These calculated values have been blurred a little, so none is exact

Crystal	Space group	Case	Method	Remark	Result
ferroelectric orthorhombic HfO2	-	oxygen vacancy neighboring nitrogen substituting for oxygen	approximate hybrid DFT (HSE06)	a level of N_O–v_O may be missing	pairing energy ((N_O-V_O)^{•••} from N_O^{•} + V_O^{••}, positive = bound) 1.11 eV
alpha-Al2O3	R-3c	Ca on Al's site next to interstitial H	approximate hybrid DFT (HSE06)	-	pairing energy ((Ca_Al-H_i)^{•} from Ca_Al^{×} + H_i^{•}, positive = bound) 0.72 eV
ZB GaAs	-	hydrogen interstitial neighboring oxygen substituting for arsenic	approximate hybrid DFT (HSE06)	-	pairing energy (EF = Ev + Eg/2, positive = bound) 1.94 eV
hexagonal La2O3	P-3m1	Si on La's site next to Sr on La's site	approximate hybrid DFT (HSE06)	-	pairing energy (EF = Ev + Eg/2, positive = bound) 0.53 eV
low quartz (SiO2)	-	silicon vacancy neighboring tin substituting for silicon	approximate hybrid DFT (HSE06)	Sn_Si–v_Si(-1) can rearrange into a lower defect; Sn_Si–v_Si can rearrange into a lower defect	pairing energy ((Sn_Si-V_Si)′ from Sn_Si^{×} + V_Si′, positive = bound) 2.48 eV
zincite (ZnO)	-	hydrogen interstitial neighboring silver substituting for zinc	approximate hybrid DFT (HSE06)	-	pairing energy ((Ag_Zn-H_i)^{•} from Ag_Zn^{×} + H_i^{•}, positive = bound) 0.9 eV
cubic ZnSe	-	zinc–selenium divacancy	approximate hybrid DFT (HSE06)	-	pairing energy (neutral pair from neutral constituents, positive = bound) 4.01 eV
4H-SiC	P63mc	Mg on Si's site next to P on C's site	approximate hybrid DFT (HSE06)	-	pairing energy (neutral pair from neutral constituents, positive = bound) 2.69 eV